Neural-network predictions (not calculations).

Formula & Space group & Method & Spin polarization ratio at the Fermi level [%] \\
\hline
Fe5Si5C & Pnnm & ML-DFT-r2SCAN & -4 \\
Sc6Co8BiP6 & Pmm2 & ML-DFT-r2SCAN & 12 \\